Surrogate-model predictions

Compound; Space group; Case; Functional; Remark; Result
wurtzite BeO; -; B–N complex (B(Be)–N(i)); surrogate HSE06; shallow levels aren't counted; transition level ε(3+/2+) measured down from the CBM 9.13 eV
monoclinic HfZrO4; Pc; Ga–Sc complex (GaHf–ScHf), atomically ordered alloy; estimated HSE06; shallow levels aren't counted; transition level ε(2-/4-) measured down from the CBM 0.17 eV
4H-SiC; P63mc; Mo–N complex (MoC–NC); surrogate HSE06; shallow levels aren't counted; transition level ε(3+/2+) measured down from the CBM 2.08 eV
monoclinic HfO2; P21/c; W–Li complex (W(Hf)–Li(i)); estimated HSE06; shallow levels aren't counted; transition level ε(1+/0) measured down from the CBM 1.18 eV
HfSiO4; I41/amd; Mn on Si's site next to Sr on Hf's site; ML-HSE06; shallow levels aren't counted; transition level ε(1-/2-) measured down from the CBM 4.61 eV
rutile GeO2; P42/mnm; As on Ge's site next to Nb on Ge's site; ML-predicted HSE06; shallow levels aren't counted; transition level ε(2+/0) measured down from the CBM 0.74 eV
cubic In2O3; -; Ni–Co complex (Ni(In)–Co(i)); estimated HSE06; shallow levels aren't counted; transition level ε(1+/0) measured down from the CBM 0.12 eV
bixbyite Sc2O3; -; Hf–P complex (HfSc–PSc); ML-HSE06; shallow levels aren't counted; transition level ε(1-/3-) measured down from the CBM 0.6 eV
B1 MgO; -; Zr–Ni complex (Zr(Mg)–Ni(i)); ML-predicted HSE06; shallow levels aren't counted; transition level ε(0/1-) measured down from the CBM 0.16 eV
wurtzite GaN; P63mc; Y on Ga's site next to interstitial C; surrogate HSE06; shallow levels aren't counted; transition level ε(0/1-) measured down from the CBM 0.38 eV
monoclinic ZrO2; -; O-site N paired with an interstitial vanadium atom; ML-estimated HSE06; shallow levels aren't counted; transition level ε(8+/7+) measured down from the CBM 4.65 eV
w-AlN; -; Fe–vacancy complex (FeAl–VAl); ML-HSE06; shallow levels aren't counted; transition level ε(2-/3-) measured down from the CBM 2.71 eV
h-BN; P63/mmc; C on N's site next to Mg on B's site; ML-HSE06; shallow levels aren't counted; transition level ε(1-/2-) measured down from the CBM 1.33 eV
alpha-quartz SiO2; P3221; N on O's site next to Te on O's site; ML-estimated HSE06; shallow levels aren't counted; transition level ε(1+/0) measured down from the CBM 4.58 eV
β-Ga2O3; C2/m; C on O's site next to interstitial C; estimated HSE06; shallow levels aren't counted; transition level ε(6+/4+) measured down from the CBM 2.99 eV
ZB GaAs; -; Fe–H complex (Fe(i)–H(i)); estimated HSE06; shallow levels aren't counted; transition level ε(0/1-) measured down from the CBM 0.07 eV
bixbyite Y2O3; -; Ga–Zr complex (GaY–ZrY); surrogate HSE06; shallow levels aren't counted; transition level ε(1+/1-) measured down from the CBM 0.9 eV
cubic CaF2; -; Mn–Zn complex (MnCa–ZnCa); estimated HSE06; shallow levels aren't counted; transition level ε(3+/2+) measured down from the CBM 8.97 eV
sinoite (Si2N2O); -; Mo–Ti complex (MoSi–TiSi); ML-predicted HSE06; shallow levels aren't counted; transition level ε(2+/1+) measured down from the CBM 5.17 eV
β-Si3N4; P63/m; P on Si's site next to Sb on Si's site; ML-predicted HSE06; shallow levels aren't counted; transition level ε(0/2-) measured down from the CBM 1.47 eV
tetragonal SrTiO3; -; Mn–Nb complex (MnSr–NbTi); surrogate HSE06; shallow levels aren't counted; transition level ε(2+/1+) measured down from the CBM 2.24 eV
α-SnO; -; In–Na complex (InSn–NaSn); estimated HSE06; shallow levels aren't counted; transition level ε(1-/2-) measured down from the CBM 0.34 eV
monoclinic InGaZnO4; P2/m; Na–Si complex (NaIn–SiGa), atomically ordered alloy; ML-estimated HSE06; shallow levels aren't counted; transition level ε(0/1-) measured down from the CBM 2.27 eV